Rough figures, taken from calculations and perturbed at random

We ran approximate DFT-HSE06 on a native O interstitial adjacent to a Hf dopant on an Y site in cubic yttrium oxide (Ia$\bar{3}$) and found that its charge-state transition level (2+/+) referenced to the VBM is 0.36 eV.

When a Nb dopant on a Hf site adjacent to a La dopant on a Hf site in baddeleyite-type hafnium oxide is calculated with approximate DFT-HSE06, the charge-state transition level (2+/+) referenced to the VBM is -0.1 eV.

When a vacancy on the O sublattice adjacent to a Ge dopant on a La site in A-type lanthanum oxide is calculated with approximate DFT-HSE06, the charge-state transition level (3+/+) referenced to the VBM is 2.62 eV.

When a Re dopant on a Mo site adjacent to a C dopant on a S site in molybdenite (molybdenum disulfide) (P6$_{3}$/mmc) is calculated with approximate DFT-HSE06, the charge-state transition level (0/−) referenced to the VBM is 1.06 eV.

When Be on Al's site in alpha-Al2O3 (R-3c) is calculated with approximate DFT-HSE06, the charge-state transition level (+/0) referenced to the VBM is 0.79 eV.

When Cd on Ga's site next to Ge on Ga's site in wurtzite GaN (P63mc) is calculated with approximate DFT-HSE06, the charge-state transition level (+/0) referenced to the VBM is -0.45 eV.

We ran approximate DFT-HSE06 on a Se substitutional adjacent to an Au substitutional in diamond cubic silicon and found that its charge-state transition level (2+/+) referenced to the VBM is 0.06 eV.

We ran approximate DFT-HSE06 on a vacancy on the N sublattice adjacent to an O dopant on a N site in beta-silicon nitride (P6$_{3}$/m) and found that its charge-state transition level (0/−) referenced to the VBM is 3.99 eV.

When a W dopant on an In site adjacent to a Hf dopant on an In site in IGZO (P2/m) (ordered arrangement of the alloy atoms) is calculated with approximate DFT-HSE06 (remark: Hf_In–W_In(+4) may not be converged), the charge-state transition level (4+/3+) referenced to the VBM is 1.92 eV.

We ran approximate DFT-HSE06 on Ga on Sn's site next to N on O's site in rutile SnO2 (P42/mnm) (remark: Ga_Sn–N_O(+3) has rearranged away from the named sites) and found that its charge-state transition level (3+/−) referenced to the VBM is 1.34 eV.

We ran approximate DFT-HSE06 on a native O interstitial adjacent to a P dopant on a Si site in quartz (silica) (P3$_{2}$21) and found that its charge-state transition level (0/−) referenced to the VBM is 3.44 eV.

We ran approximate DFT-HSE06 on a Mg dopant on a Zr site adjacent to a F dopant on an O site in monoclinic zirconia (P2$_{1}$/c) (remark: the host may rearrange around F_O–Mg_Zr(+1)) and found that its charge-state transition level (+/−) referenced to the VBM is 0.8 eV.

When a Be dopant on a Ga site adjacent to an As-on-Ga antisite in zinc blende gallium arsenide is calculated with approximate DFT-HSE06, the charge-state transition level (+/0) referenced to the VBM is 0.91 eV.

When a Ga dopant on a Hf site adjacent to a C dopant on an O site in HZO (Pc) (ordered arrangement of the alloy atoms) is calculated with approximate DFT-HSE06, the charge-state transition level (3+/+) referenced to the VBM is 3.04 eV.

We ran approximate DFT-HSE06 on a vanadium dopant on a Si site adjacent to a Be dopant on a Si site in 4H-silicon carbide (P6$_{3}$mc) and found that its charge-state transition level (−/2−) referenced to the VBM is 1.85 eV.

We ran approximate DFT-HSE06 on H at an interstitial site adjacent to a N dopant on an O site in periclase (magnesium oxide) and found that its charge-state transition level (+/0) referenced to the VBM is 0.84 eV.

When a Si dopant on an In site adjacent to a Ga dopant on an In site in bixbyite indium oxide is calculated with approximate DFT-HSE06, the charge-state transition level (2+/+) referenced to the VBM is -0.01 eV.

We ran approximate DFT-HSE06 on a vacancy on the Cu sublattice in cuprous oxide (Pn$\bar{3}$m) (remark: the host may rearrange around v_Cu(0)) and found that its charge-state transition level (0/−) referenced to the VBM is 0.14 eV.

We ran approximate DFT-HSE06 on P vacancy in zinc-blende GaP (F-43m) (remark: v_P can rearrange into a lower defect) and found that its charge-state transition level (3+/+) referenced to the VBM is 0.69 eV.

We ran approximate DFT-HSE06 on a Ca dopant on an Al site adjacent to a Ca dopant on an Al site in wurtzite aluminum nitride and found that its charge-state transition level (−/2−) referenced to the VBM is 1.9 eV.